According to an ML model of the study of adsorption in HSE06+D4 (starting from r²SCAN's structures), the (001) surface of Be3GePN5 (P-4) has a hydrogen adsorption energy E_ads at the HSE06-D4 level of -1.1 eV.
At the ML-r²SCAN+rVV10 level, the neutral V_Br defect in rhombohedral PbSc7Br12 (R-3, no. 148) (Br-rich) shows an E_f of 3.9 eV.
According to ML-DFT-PBEsol, MnIr3Al2 (P-3m1) has a bulk resistivity at room temperature of 12 μΩ·cm.
According to ML-DFT-r2SCAN, amorphous Sr–Ta–Si–B (41 at.% Sr, 7 at.% Ta, 29 at.% Si and 23 at.% B) (remark: a learned potential made the glass) has a mass density (ρ) of 3.7 g/cm³.
At the ML-DFT-r2SCAN level, the (010) surface plane of orthorhombic TiTaW (Cmcm, no. 63) shows a WF of 4.7 eV.
According to ML-r²SCAN+rVV10, tetragonal Ba2Rh4AuCd3 (P-4m2, no. 115) has an estimated Eg of 0.0 eV.
At the ML-r²SCAN with HSE06 band edges level, the F_Se defect in tetragonal Cu2BeSiSe4 (I-42m, no. 121) (in the growth that favours it most) (remark: further charges may be stable) shows a formation energy ΔEf with the Fermi level at the center of the bandgap of 2.2 eV.
According to ML-DFT-r2SCAN, tetragonal Sr2RhNi3Ga4 (P-4m2, no. 115) has a shear modulus G of 35 GPa.
At the ML model of a dielectric-dependent hybrid with spin–orbit coupling level, the BaSn0.25Ti0.75O3/LaAl0.5Y0.5O3 interface, strained to SrHfO3 (001) (remark: this method failed a lab check) shows an Ec(LaAl0.5Y0.5O3) - Ec(BaSn0.25Ti0.75O3) of 3.1 eV.
According to ML-r²SCAN+rVV10 with HSE06 band edges, the rhombohedral Al2O3(11-23)/tetragonal CuGaS2(110) heterojunction has an Ev(Al2O3) - Ev(CuGaS2) of -3.0 eV.
At the ML model of a dielectric-dependent hybrid with spin–orbit coupling level, β-AlIn0.25Ga0.75O3/β-Al0.5In0.5GaO3 on β-In0.25Ga1.75O3(010) (remark: this method failed a lab check) shows an Ec(β-Al0.5In0.5GaO3) - Ec(β-AlIn0.25Ga0.75O3) of -0.7 eV.
According to ML-DFT-r2SCAN, amorphous HfMgGeOx (Hf:Mg:Ge = 65:31:4) (remark: a learned potential made the glass) has an εs of 17.
According to an ML model of the study of adsorption in HSE06+D4 (starting from r²SCAN's structures), the (10-10) surface of Li2GaC3 (P6/mmm) has an adsorption energy E_ads of OH calculated using HSE06 with the D4 dispersion correction of -0.6 eV.
At the ML-r²SCAN+rVV10 level, Pt(111) on Al-ended Ti2AlC(0001) (211 MAX structure) (remark: this method failed a lab check) shows a work of separation of 4.9 J/m2.
At the ML-r²SCAN+rVV10 level, monoclinic Y3HS2O3 (P2, no. 3) shows an isotropic average of the lattice thermal conductivity tensor at 300 K without isotopic disorder (phonon Boltzmann equation, r2SCAN meta-GGA) of 5 W m⁻¹ K⁻¹.
At the ML-DFT-r2SCAN level, the neutral V_Au defect in tetragonal MgAu5P (P4/mmm, no. 123) (Au-rich) shows an E_f of 0.3 eV.